Surrogate-model predictions

According to ML-estimated r2SCAN+rVV10, TaNi2 (110) [I4/mmm] grown on Mg3Sb2 (0001) [P-3m1] (remark: this method failed a lab check: work of separation) has an ideal work of separation (W_sep) of 2.14 J m-2.
At the ML-estimated r2SCAN+rVV10 level, Ti3SiC2 (0001) [P6_3/mmc] grown on Hf2Si (101) [I4/mcm] shows an ideal work of separation (W_sep) of 3.69 J m-2.
At the ML-estimated r2SCAN+rVV10 level, Zr2InN (0001) [P6_3/mmc] grown on SrZnF4 (001) [I4_1/a] (remark: this method failed a lab check: work of separation) shows an ideal work of separation (W_sep) of 2.09 J m-2.
At the ML-estimated r2SCAN+rVV10 level, I4/mmm In(101) on P63/mmc Be(0001) shows an ideal work of separation (W_sep) of 1.37 J m-2.
According to ML-estimated r2SCAN+rVV10, TaN (10-10) [P-6m2] grown on PrHg (111) [Pm-3m] has an ideal work of separation (W_sep) of 2.01 J m-2.
According to ML-estimated r2SCAN+rVV10, Cmcm Ta3N5(110) on P-3m1 Cs2PtC2(10-10) has an ideal work of separation (W_sep) of 0.83 J m-2.
According to ML-estimated r2SCAN+rVV10, NbB (010) [Cmcm] grown on KF (100) [Fm-3m] (remark: this method failed a lab check: work of separation) has an ideal work of separation (W_sep) of 0.35 J m-2.
According to ML-estimated r2SCAN+rVV10, TaN (10-10) [P-62m] grown on Ba2MgWO6 (111) [Fm-3m] (remark: this method failed a lab check: work of separation) has an ideal work of separation (W_sep) of 3.18 J m-2.
At the ML-estimated r2SCAN+rVV10 level, In (001) [I4/mmm] grown on SiC2N4 (100) [Pn-3m] (remark: this method failed a lab check: work of separation) shows an ideal work of separation (W_sep) of 0.65 J m-2.
At the ML-estimated r2SCAN+rVV10 level, CaAgAs (10-10) [P-62m] grown on Cu2MgSiS4 (010) [Pmn2_1] shows an ideal work of separation (W_sep) of 0.89 J m-2.
At the ML-estimated r2SCAN+rVV10 level, Nb3Te (110) [Pm-3n] grown on Pd (111) [Fm-3m] shows an ideal work of separation (W_sep) of 5.24 J m-2.
At the ML-estimated r2SCAN+rVV10 level, Al (100) [Fm-3m] grown on KMgF3 (110) [Pm-3m] (remark: this method failed a lab check: work of separation) shows an ideal work of separation (W_sep) of 0.5 J m-2.
According to ML-estimated r2SCAN+rVV10, V3Ge (100) [Pm-3n] grown on Ta (100) [Im-3m] has an ideal work of separation (W_sep) of 4.9 J m-2.
At the ML-estimated r2SCAN+rVV10 level, Pm-3m BaMoO3(111) on Imm2 Cu2SnTe3(121) shows an ideal work of separation (W_sep) of 1.93 J m-2.
At the ML-estimated r2SCAN+rVV10 level, BaPd (010) [Cmcm] grown on Sr3V2O8 (0001) [R-3m] (remark: this method failed a lab check: work of separation) shows an ideal work of separation (W_sep) of 0.88 J m-2.
At the ML-estimated r2SCAN+rVV10 level, Pm-3m KZnF3(100) on F-43m InAs(100) shows an ideal work of separation (W_sep) of 0.73 J m-2.